These calculated values have been blurred a little, so none is exact

approximate HSE06 predicts that one Mg atom in place of a host Al atom next to a single N atom replacing O in theta-Al2O3 (space group C2/m) (remark: Mg_Al–N_O(+3) has rearranged away from the named sites; the host may rearrange around Mg_Al–N_O(+3)) has a +3/+2 charge-state transition energy above the VBM of 0.43 eV.
approximate HSE06 predicts that one Hf atom in place of a host Ga atom directly beside the N-on-O substitution in monoclinic Ga2O3 has a +1/0 charge-state transition energy above the VBM of 1.63 eV.
approximate HSE06 predicts that a nearest-neighbor pair of a potassium interstitial and a Hf_Si substitution in quartz (SiO2) (space group P3221) (remark: the host may rearrange around Hf_Si–K_i(-1)) has a ε(+1/-1) above the valence band maximum of 6.69 eV.
approximate HSE06 gives a complex of the Ti_Hf substitutional defect and Si occupying one Hf site at nearest-neighbour separation in monoclinic HfO2 (remark: some electrons of Si_Hf–Ti_Hf(-3) may be the host's own) a transition level above valence band (-2/-3) of 5.75 eV.
approximate HSE06 predicts that Zn on In's site next to interstitial F in bixbyite In2O3 (space group Ia-3) (remark: Zn_In–F_i can rearrange into a lower defect) has a ε(-1/-2) above the valence band maximum of 1.18 eV.